ML-r2SCAN+rVV10 shifted to the HSE06 gap predicts that LiCa2LaO4 in I41/amd has a static refractive index n(0) of 1.89.